Every entry in this file is a machine-learned estimate of what the listed functional would return, not a calculated or measured result. Some random noise has been added.

The entry for silicon containing interstitial Hf and In occupying one Si site as nearest neighbours records the ML-HSE06 binding energy (drop in energy from two distant neutral defects to one neutral pair) as about 2.03 eV.
According to ML-HSE06, the neutral complex binding energy for Si containing a single H interstitial and substitutional La as nearest neighbours equals about 2.7 eV.
Evaluating the overall cluster binding energy (all species neutral, positive when more stable than the fully separated parts) for a cluster of two Mg and one C substituted next to a vacancy in silicon with ML-HSE06 gives about 4.1 eV.
The table lists the ML-HSE06 pair binding energy (energy of the isolated neutral defects minus that of the neutral pair) for the first-neighbour pair formed by Zn at an interstitial site and substitutional Bi on the Si site in SiGe, ordered as zinc blende (the real alloy is random) as about 0.3 eV.
ML-HSE06 incremental interstitial binding energy for the In2V cluster in Ge (Fd-3m) after capturing a single F interstitial (remark: all defects neutral): 1.41 eV.
For a system consisting of an extra Zr atom between lattice sites added to a complex of one vacancy and two Ga on adjoining lattice sites in silicon, the ML-HSE06 capture energy (drop in energy on adding one neutral interstitial to the neutral cluster) is 2.5 eV.
In the ML-HSE06 description of the 1NN complex of substitutional Mn on the Si site with a single Y atom replacing Si in SiGe, the complex binding energy (sum of the two neutral formation energies minus that of the neutral pair) is 1.0 eV.
[ML-HSE06] The total binding energy (neutral cluster relative to all its separate neutral parts, positive if bound) for the dopant-decorated vacancy P2CV in Si is about 4.1 eV.
[ML-HSE06] The total neutral-cluster binding energy for the vacancy-centred Bi2C2V cluster in Ge (Fd-3m) is 3.67 eV.
Going by ML-HSE06, the trapping energy (energy released when the neutral cluster binds one more neutral interstitial) for Zn at an interstitial site trapped by a cluster of one Bi substituted next to a vacancy in silicon should be 4.3 eV.
As for the Au interstitial as a nearest neighbour of one W atom in an interstitial position in SiGe, the pair binding strength (energy by which the neutral pair lies below its separate neutral constituents) with ML-HSE06 comes out at about 0.66 eV.
